Surrogate-model predictions for materials that may not exist (not calculations)

- Cu (100)/AgTaF6 (001): ML-r2SCAN+rVV10 with HSE06 band edges (remark: this method failed a lab check) electron Schottky barrier 2.00 eV
- Ta2C (0001)/Ba3In2O6 (001): ML-r2SCAN+rVV10 with HSE06 band edges (remark: this method failed a lab check) electron Schottky barrier -0.41 eV